Surrogate-model predictions

{"formula": "Sc(0001) on TiO2(100) (rutile structure)", "xc": "ML-r2SCAN+rVV10", "remark": "this method failed a lab check: a work of adhesion's change between two substrates", "work of separation [J/m²]": 2.62}
{"formula": "Im-3m V(110) on Pm-3m TbMg(110)", "xc": "ML-r2SCAN+rVV10", "work of separation [J/m²]": 2.83}